Surrogate-model predictions

ML-estimated r2SCAN+rVV10 run on Nb3Pt(111) grown on LaSeF(0001) (remark: this method failed a lab check: work of separation) finished: separation work = 1.38 J/m2
ML-estimated r2SCAN+rVV10 run on Pd3Sn(100) grown on Rh(111) finished: separation work = 3.85 J/m2
ML-estimated r2SCAN+rVV10 run on Ag(111) grown on Cu6Sn5(100) finished: separation work = 1.75 J/m2
ML-estimated r2SCAN+rVV10 run on R-3m NaScO2(10-14) on Pnma AlO2H(100) finished: separation work = 0.65 J/m2